Q: What does ML-DFT-r2SCAN give for InNaP2Se6 (P-31c, No. 163)?
A: The r²SCAN energy gap without spin-orbit interaction is 1.58 eV.

Task: estimate the ML-r2SCAN+rVV10 result for amorphous B52Si48 (2.179 g/cm3) (remark: a learned potential made the glass; the potential biases the coordination).
Answer: average coordination number Z 4.8

Q: What does ML-DFT-r2SCAN give for AlTh2Si2 (Ibam, No. 72)?
A: The absorptive part of the interband relative permittivity at 1.5 eV is 26.9.

Q: What does ML-r2SCAN+rVV10 give for BiScEu (I4/mmm, No. 139)?
A: The cohesive energy including spin-orbit coupling is 3.74 eV atom⁻¹.

Task: estimate the ML-r2SCAN+rVV10 result for La8Ge3AsTe4 (R-3m, No. 166).
Answer: bulk modulus (K) 60 GPa

Q: What does ML-DFT-r2SCAN give for Mg2Pd8Si (C2/m, No. 12)?
A: The mass density is 9.4 g/cm^3.

Task: estimate the ML-DFT-r2SCAN result for BeCaP (I4/mmm, No. 139).
Answer: reflectivity at 650 nm 26.5 %

Task: estimate the ML-DFT-r2SCAN result for Al6Pd2Sr (P4/mmm, No. 123).
Answer: L* value 85.3